Output of a DFT surrogate for real and hypothetical materials (not calculations).

formula & symmetry & method & remark & result \\
\hline
CaZn$_{2}$O$_{3}$ & Immm, #71 & ML-HSE & - & birefringence 0.028 \\
Y3Cu4 & R-3 & ML-r²SCAN & - & abs. cross section per particle volume (small sphere in water, 400–700 nm) 26.5 μm²/μm³ \\
Ba$_{2}$PdMnAl$_{2}$F$_{14}$ & C2/c, #15 & ML-r2SCAN+U & - & μ_0M_s 0.193 T \\
HoBi$_{2}$O$_{4}$Br & P4/mmm, #123 & ML-r²SCAN & - & average longitudinal optical (LO) phonon energy 44.4 meV \\
Ba$_{2}$CaSe$_{3}$ & P$\bar{3}$m1, #164 & ML-r2SCAN + SOC & - & valence-band spin-splitting coefficient α 0.0000 eV Å \\
Pd$_{7}$FeSn$_{2}$ & I4/mmm, #139 & ML-r²SCAN & - & ε$_{2}$^inter(0.5 eV) 66 \\
Ba$_{3}$U$_{2}$HgO$_{10}$ & C2/c, #15 & ML-r²SCAN & - & E$_{b}$ (hole polaron) 224 meV \\
Rb$_{2}$IrF$_{6}$ & P$\bar{3}$m1, #164 & ML-r²SCAN & - & universal anisotropy 0.36 \\
Fr$_{2}$LiCuPO$_{6}$ & C2/c, #15 & ML-r2SCAN+rVV10 & - & average volume per atom 17.6 Å³ per atom \\
amorphous Zn$_{0.37}$K$_{0.3}$Zr$_{0.24}$In$_{0.09}$O$_{1.13}$ & - & ML-r2SCAN+rVV10 & a learned potential made the glass & average coordination number of the cations 5.19 \\
YbCd$_{3}$O$_{4}$ & Cmmm, #65 & ML-r²SCAN & - & R at λ = 633 nm 10.5 % \\
YPS$_{4}$ (yttrium thiophosphate) & C2/c, #15 & ML-r2SCAN+rVV10 and r2SCAN & - & hole Fröhlich coupling constant 1.92 \\
Co2NbSi2 & P4/mbm & ML-r²SCAN & - & ρλ product along the least favorable axis 20.9 ×10⁻¹⁶ Ω m² \\
Y3BiS6 & P-3m1 & ML-r²SCAN & - & electron effective mass m$_{n}$* (density of states) 2.43 m0 \\
Ba6Sc6AlInCu2 & P1 & ML-r²SCAN & - & universal anisotropy 0.69 \\
InAg$_{2}$Pd$_{2}$Au$_{6}$ & P2$_{1}$/m, #11 & ML-r²SCAN & - & imaginary permittivity ε″ at 633 nm 11.2 \\
TbCrSeP & P63mc & ML-r²SCAN & 4f moments left out & magnitude of the spin polarization at the Fermi level 5.3 % \\
La$_{12}$OCl$_{34}$ & P$\bar{1}$, #2 & ML-r²SCAN & - & θ$_{D}$ (from mean phonon frequency) 291 K \\
Sc$_{3}$Co$_{2}$Ge$_{2}$N$_{3}$ & I4/mmm, #139 & ML-r²SCAN & - & ε$_{2}$^inter(0.75 eV) 13.2 \\
Ba2Ag2Sn3 & C2/m & ML-r²SCAN & - & smallest principal value of unscreened ħω_p 2.67 eV \\
Ga$_{5}$As$_{3}$Se$_{3}$ & Pmm2, #25 & ML-r2SCAN+rVV10 and r2SCAN & - & hydrostatic d coefficient magnitude 0.84 pC/N \\
C$_{20}$H$_{10}$In$_{2}$O$_{18}$ & P$\bar{1}$, #2 & ML-r2SCAN+rVV10 shifted to the HSE06 gap & - & optical anisotropy Δn in the long-wavelength limit 0.40 \\
Ru$_{7}$Si$_{3}$ & P6$_{3}$mc, #186 & ML-r²SCAN & - & vibrational free energy F$_{vib}$ at T = 200 K 23.8 meV per atom \\
CsLiLa$_{2}$Te$_{4}$ & Cmcm, #63 & ML-r2SCAN+rVV10 & - & density 5.12 g/cm3 \\